Source of all values: a machine-learned model estimating the named method's output, not calculations or measurements. Some random noise has been added.

The surrogate HSE06 value of the pair binding strength (energy by which the neutral pair lies below its separate neutral constituents) for one Ti atom in an interstitial position next to the Zr interstitial in zinc-blende ZnS is 1.9 eV.
The surrogate HSE06 value of the binding energy (neutral pair relative to its separate neutral parts, positive if bound) for N substituting for S with the Y_Mo substitutional defect as its nearest neighbour in bulk 2H-MoS2 is 0.4 eV.
For Cu at an interstitial site directly beside Ti occupying one Mg site in MgO, the binding energy (drop in energy from two distant neutral defects to one neutral pair) expected from surrogate HSE06 is 0.9 eV.
Property: dopant segregation energy (positive if the dopant prefers the semiconductor interior to every interface site); system: Na at an interstitial site placed at the TaMoN-on-Ge(001) interface (remark: an idealized interface); surrogate r2SCAN value: -2.36 eV.
In surrogate r2SCAN, the segregation energy (best interface site versus semiconductor bulk, negative values favour pile-up) associated with ScPd3 on Si(001) with a single B interstitial at the interface (remark: an idealized interface) is about -2.37 eV.
For a system consisting of an extra Hf atom between lattice sites as a nearest neighbour of the Au_i defect in wurtzite GaN, the surrogate HSE06 binding energy (energy released when two neutral defects form a neutral pair) is 2.12 eV.
With surrogate r2SCAN, the segregation energy (final minus initial energy as the dopant leaves the semiconductor interior for the best interface site) for a single As atom replacing Si sitting between the YNi film and the Si(001) surface (remark: an idealized interface) is -1.30 eV.
With exchange and correlation described by surrogate r2SCAN+rVV10, the relaxed film-substrate work of separation for the Pb(111)/MgO(110) (rock salt structure) interface with an amount of O equivalent to 3/4 ML (remark: this method failed a lab check: a work of adhesion's change between two substrates) is 1.2 J/m2.
Note on the Ni_i defect where V meets Si(110) (remark: an idealized interface): best-site segregation energy with surrogate r2SCAN is about -1.7 eV.
At the surrogate HSE06 level, the attachment energy (one extra neutral interstitial joining a neutral cluster, positive if bound) for the complex formed when an extra Ti atom between lattice sites joins a monovacancy with two In substituted in its first shell in Ge is 2.10 eV.
Using surrogate HSE06, we find that the incremental interstitial binding energy for the vacancy-dopant cluster Sb3V in Si (Fd-3m) after capturing Cl at an interstitial site (remark: all defects neutral) is 2.1 eV.
Within the surrogate r2SCAN approximation, the best-site segregation energy for the Nb interstitial at the plane of contact between W (bcc) and Si(111) (remark: an idealized interface) takes the value -2.0 eV.
Evaluating the neutral-pair binding energy (positive when the pair is more stable than its separate neutral parts) for the nearest-neighbour pair of Nb on a host lattice site and an interstitial B atom in Ge (Fd-3m) with surrogate HSE06 gives 2.2 eV.
The surrogate HSE06 functional places the binding energy (cost of moving the two defects far apart, all species neutral) for a single Se atom replacing S next to a single Mg atom replacing W in bulk 2H-WS2 at 0.4 eV.
With exchange and correlation described by surrogate HSE06, the neutral-pair binding energy for the nearest-neighbour configuration of substitutional Ti on the Si site and vanadium substituting for Si in Si (Fd-3m) is 1.4 eV.
Note that the surrogate HSE06 trapping energy (energy released when the neutral cluster binds one more neutral interstitial) for Ti at an interstitial site held at a cluster of two As substituted next to a vacancy in germanium is about 2.9 eV.
Here the segregation energy (minimum dopant energy over interface sites minus its energy within the semiconductor) for the C_Si substitutional defect at the junction of Ta3Au (relaxed from COD 1510309) and Si(110) (remark: an idealized interface) is given by surrogate r2SCAN as -1.1 eV.
